# Properties predicted by machine learning for possibly hypothetical materials (not simulated directly)

Crystal & Functional & Density ρ [g/cm³] \\
\hline
amorphous La71Sb29 oxide & an ML model of a learned potential & 5.60 \\
amorphous Se$_{0.55}$Ge$_{0.45}$ & an ML model of a learned potential & 4.56 \\
amorphous Y52Si43Fe5 oxide & an ML model of a learned potential & 4.00 \\
amorphous Mg66Si34 oxynitride with 29% N & an ML model of a learned potential & 2.85 \\
Al2O3-TiO2-SiO2 glass (molar ratio 47.1:44.1:8.8) & an ML model of a learned potential & 3.35 \\
amorphous Te$_{0.81}$Al$_{0.13}$Sr$_{0.06}$O$_x$ & an ML model of a learned potential & 4.54 \\
amorphous Al$_{0.58}$Sr$_{0.32}$Si$_{0.1}$O$_{1.39}$ & an ML model of a learned potential & 3.37 \\
amorphous As$_{0.35}$Te$_{0.23}$Si$_{0.18}$Se$_{0.13}$Ge$_{0.11}$ & an ML model of a learned potential & 4.39 \\
amorphous Se$_{0.53}$Ge$_{0.35}$Sb$_{0.12}$ & an ML model of a learned potential & 4.76 \\
amorphous As53Al27Y16Ti4 oxynitride with 20% N & an ML model of a learned potential & 4.08 \\
amorphous Si$_{0.62}$Al$_{0.29}$Ta$_{0.09}$O$_{1.9}$ & an ML model of a learned potential & 2.78 \\
amorphous Ga91Ti9 oxide & an ML model of a learned potential & 4.29 \\